Compound & Space group & Case & Theory & Remark & Transition level above valence band (+1/0) [eV] \\
\hline
tetragonal BaO4W & I41/a & oxygen self-interstitial & ML-HSE06 hybrid DFT & further charges may be stable & 0.97 \\
K2Rh2GeO6 & C2/m & Rh on K's site & ML-r2SCAN with HSE06 band edges & further charges may be stable & 1.23 \\
trigonal ordered Mg0.125Zn0.875O & P3m1 & vanadium on the magnesium site & ML-HSE06 hybrid DFT & further charges may be stable & 2.70 \\
BeCl2 & Ibam & O on Cl's site & ML-DD-RSH-CAM & further charges may be stable & 2.51 \\
tetragonal As2Cd & I4122 & oxygen on the arsenic site & ML-HSE06 hybrid DFT & further charges may be stable & 0.92 \\
monoclinic Ga4S7Sn & Pc & gallium on the sulfur site & ML-r2SCAN+rVV10 with HSE06 band edges & further charges may be stable & 1.77 \\
orthorhombic ClLaNb2O6 & Pnma & ruthenium on the oxygen site & ML-HSE06 hybrid DFT & further charges may be stable & 2.91 \\
Na2AuSb & Cmcm & Ca on Au's site & ML-HSE06 hybrid DFT & further charges may be stable & 0.62 \\
Cd2GeS4 & I-4 & Ge vacancy & ML-r2SCAN with HSE06 band edges & further charges may be stable & 1.44 \\
Na4AlGa3H16 & P21 & interstitial H & ML-r2SCAN with HSE06 band edges & further charges may be stable & 3.21 \\
GaTaO4 & P2/c & Fe on Ta's site & ML-HSE06 hybrid DFT & further charges may be stable & 0.66 \\
Zn3BeSe4 & P-43m & Cu on Be's site & ML-DD-RSH-CAM & further charges may be stable & 0.32 \\
hexagonal As14MgSi10 & P63/m & silicon on the arsenic site & ML-HSE06 hybrid DFT & further charges may be stable & 0.25 \\
cubic GdO4V & Ia-3d & molybdenum on the vanadium site & ML-HSE06 hybrid DFT & further charges may be stable & 3.89 \\
monoclinic LuNbO4 & P2/c & chlorine on the oxygen site & ML-r2SCAN with HSE06 band edges & further charges may be stable & 3.92 \\
cubic BiRhSe & P213 & fluorine on the selenium site & ML-HSE06 hybrid DFT & further charges may be stable & 0.68 \\
monoclinic O6PtSnSr2 & P21/c & lithium interstitial & ML-r2SCAN with HSE06 band edges & further charges may be stable & 2.06 \\
orthorhombic NiO6V2 & Pbcn & hydrogen interstitial & ML-DD-RSH-CAM & further charges may be stable & 1.95 \\
Sr2CuGaO3S & P4/nmm & Eu on Sr's site & ML-HSE06 hybrid DFT & further charges may be stable & 0.86 \\
rhombohedral O11Ta2W2 & R-3m & oxygen vacancy & ML-HSE06 hybrid DFT & further charges may be stable & 3.39 \\
Mg2ZnS3O6 & Pnnm & interstitial O & ML-r2SCAN with HSE06 band edges & further charges may be stable & 0.73 \\
monoclinic Al2Ba2CaP4 & C2/m & lanthanum on the calcium site & ML-r2SCAN+rVV10 with HSE06 band edges & further charges may be stable & 0.98 \\
rhombohedral F3Ir & R-3c & hydrogen interstitial & ML-HSE06 hybrid DFT & further charges may be stable & 1.47 \\